Machine-learning estimates, not calculations

| Formula | Functional | Remark | Work of separation [J/m²] |
|---|---|---|---|
| hexagonal PtSn (10-10) on an orthorhombic iridium monosilicide (101) substrate | ML-estimated r2SCAN+rVV10 | - | 2.16 |
| trigonal Ti6O (0001) on an antifluorite potassium telluride (111) substrate | ML-estimated r2SCAN+rVV10 | this method failed a lab check: work of separation | 0.86 |
| Fm-3m LaMg3(111) on Fm-3m Yb(110) | ML-estimated r2SCAN+rVV10 | - | 1.47 |
| lanthanum (111) in contact with Co2Si-type dinickel silicide (100) | ML-estimated r2SCAN+rVV10 | this method has passed no lab check, and failed one on pairs that react | 3.19 |
| orthorhombic YGe3 (010) on a tantalum nitride (11-20) [P-62m] substrate | ML-estimated r2SCAN+rVV10 | - | 2.86 |
| Im-3m Nb(100) on Fm-3m Al(110) | ML-estimated r2SCAN+rVV10 | - | 3.83 |
| hexagonal cobalt (0001) on a tetragonal palladium sulfide (001) substrate | ML-estimated r2SCAN+rVV10 | this method failed a lab check: work of separation | 2.66 |
| orthorhombic yttrium monosilicide (111) on an AlB2-type yttrium disilicide (10-10) substrate | ML-estimated r2SCAN+rVV10 | - | 1.94 |
| cubic zirconium nitride (100) on an orthorhombic K2PtS2 (001) substrate | ML-estimated r2SCAN+rVV10 | this method failed a lab check: work of separation | 0.55 |
| trigonal Ti6O (0001) on a trigonal strontium metaantimonate (11-20) substrate | ML-estimated r2SCAN+rVV10 | this method failed a lab check: work of separation | 5.56 |
| P21/c Ba3As14(010) on Fm-3m K2PtCl6(110) | ML-estimated r2SCAN+rVV10 | - | 0.53 |
| Pm-3m SmRh(111) on I4/mmm TiAl3(101) | ML-estimated r2SCAN+rVV10 | - | 3.73 |
| Cmc21 BaMgF4(010) on R3m InSe(0001) | ML-estimated r2SCAN+rVV10 | - | 0.22 |
| Pm-3m PdCu3(111) on R-3m Ba3Nb2O8(0001) | ML-estimated r2SCAN+rVV10 | this method failed a lab check: work of separation | 0.48 |
| cubic vanadium nitride (100) on a cubic silver bromide (100) substrate | ML-estimated r2SCAN+rVV10 | this method failed a lab check: work of separation | 0.83 |
| tetragonal dicobalt boride (110) on a fcc copper (111) substrate | ML-estimated r2SCAN+rVV10 | - | 3.92 |
| fcc rhodium (111) on a cubic TmMg (110) substrate | ML-estimated r2SCAN+rVV10 | - | 4.44 |
| hexagonal tantalum disulfide (0001) on a hexagonal cadmium selenide (0001)B substrate | ML-estimated r2SCAN+rVV10 | this method failed a lab check: work of separation | 0.41 |
| cubic cesium lead bromide (110) on a cubic Li2AgSb (110) substrate | ML-estimated r2SCAN+rVV10 | - | 0.7 |
| cubic calcium (111) on a trigonal MgAl2C2 (0001) substrate | ML-estimated r2SCAN+rVV10 | this method failed a lab check: work of separation | 0.85 |
| hexagonal aluminum diboride (0001) on a L12 ThRh3 (111) substrate | ML-estimated r2SCAN+rVV10 | - | 4.69 |
| cubic lanthanum tristannide (111) on an orthorhombic palladium monosilicide (011) substrate | ML-estimated r2SCAN+rVV10 | - | 1.82 |
| orthorhombic CaAg (001) on an orthorhombic Pd3Te2 (010) substrate | ML-estimated r2SCAN+rVV10 | - | 2.11 |
| orthorhombic dimolybdenum carbide (101) on a B2 YAg (100) substrate | ML-estimated r2SCAN+rVV10 | - | 3.97 |
| orthorhombic scandium monosilicide (001) on an orthorhombic Pt3Ge2 (001) substrate | ML-estimated r2SCAN+rVV10 | - | 2.35 |
| fcc gold (110) on a body-centered tetragonal indium (110) substrate | ML-estimated r2SCAN+rVV10 | - | 2.1 |
| orthorhombic nickel monosilicide (111) on an orthorhombic dicalcium germanide (011) substrate | ML-estimated r2SCAN+rVV10 | this method failed a lab check: work of separation | 2.06 |
| R-3m LiRhO2(10-14) on Fddd BaAu2P4(111) | ML-estimated r2SCAN+rVV10 | - | 1.36 |
| rock-salt neodymium monosulfide (100) on a hexagonal nickel arsenide (10-10) substrate | ML-estimated r2SCAN+rVV10 | - | 1.42 |
| cubic lanthanum tristannide (100) on a bcc molybdenum (100) substrate | ML-estimated r2SCAN+rVV10 | - | 3.23 |
| CrB-type tantalum monoboride (010) on a fcc gold (111) substrate | ML-estimated r2SCAN+rVV10 | - | 3.81 |
| Pm-3n Nb3Pt(100) on P-43m Cu3NbSe4(100) | ML-estimated r2SCAN+rVV10 | this method failed a lab check: work of separation | 1.98 |